Estimates, from a fitted model

Short answer: ML-estimated volume per atom of Sr3PtF10 is 15.3 Å³ per atom.
In Ba9Te2H4 (P21/c) the ML-estimated atomic volume Ω is 33.4 Å³ per atom at room temperature.
RT ML-estimated volume per atom of Ge13H10NO2S2: 16.95 Å³
Working with Tm2TeS2O10? Remember its ML-estimated volume per atom is 14.4 Å³.
Example 2.3. SmGaRh2 has an ML-estimated volume per atom V₀ of 16.96 Å³.
The ML-estimated average volume per atom of K2Hg3Te4 has a value of 35 Å³.
ML-estimated average atomic volume [Si6H6O6NCl] = 14.0 Å³
Similarly, the ML-estimated volume per atom of ErP2BiO8 is 12.9 Å³.
Sr25H28N2OF2 shows an ML-estimated atomic volume of around 18.88 Å^3.